ML-HSE predicts that Fe on the La site (Fe_{La}) in lanthana (space group Pccn, orthorhombic) (remark: further charges may be stable) has a transition level above valence band (+1/0) of 1.06 eV.

ML-r²SCAN+D3 gives non-crystalline SbTeSe (atomic ratio Sb:Te:Se = 41:10:49) (remark: a learned potential made the glass) a formation energy of -0.14 eV/atom.

ML-r²SCAN, quasi-harmonic to first order gives UIrAl2 (space group Cmcm, orthorhombic) a mean linear thermal expansion at 300 K by r2SCAN of 8.6 10⁻⁶/K.

ML-r²SCAN gives the HfPt3/diamond (111) interface an interface energy of 4.05 J/m².